Estimates for ideal, clean interfaces

film of Ru(0001) on KTaO3(110)
functional: ML-estimated r²SCAN+rVV10
remark: this method failed a lab check: a work of adhesion's change between two substrates
work of separation: 1.12 J/m²

P63/mmc Zr3Al3C5(0001) on Fd-3m HfMo2(111)
functional: ML-estimated r²SCAN+rVV10
work of separation: 3.45 J/m²

V(110) (Im-3m) on top of YB12(110) (Fm-3m)
functional: ML-estimated r²SCAN+rVV10
work of separation: 5.84 J/m²

film of La(001) on MoB2(01−12)
functional: ML-estimated r²SCAN+rVV10
remark: this method has passed no lab check, and failed one on pairs that react
work of separation: 3.07 J/m²

V(111) (Im-3m) on top of Hf(0001) (P63/mmc)
functional: ML-estimated r²SCAN+rVV10
work of separation: 4.14 J/m²

MgCl2(0001) (P-3m1) on top of 6H SiC(0001)A
functional: ML-estimated r²SCAN+rVV10
work of separation: 0.24 J/m²

film of NiAl(110) on Ti-terminated Ti2AlN(0001)
functional: ML-estimated r²SCAN+rVV10
remark: this method has passed no lab check, and failed one on pairs that react
work of separation: 4.55 J/m²

Nb2C(201) (Pnma) on top of YSb(100) (Fm-3m)
functional: ML-estimated r²SCAN+rVV10
work of separation: 2.37 J/m²

InGa3N4(010) (Cm) [wurtzite (11-20)] on top of InN(10-10) (P63mc)
functional: ML-estimated r²SCAN+rVV10
work of separation: 1.9 J/m²

I4/mcm W5Si3(100) on Fm-3m GdSb(100)
functional: ML-estimated r²SCAN+rVV10
work of separation: 2.46 J/m²

ZnSnP2(100) (I-42d) on top of ScF3(100) (Pm-3m)
functional: ML-estimated r²SCAN+rVV10
work of separation: 0.69 J/m²

CaTe(100) (Fm-3m) on top of SrIn2O4(001) (Pnma)
functional: ML-estimated r²SCAN+rVV10
work of separation: 0.91 J/m²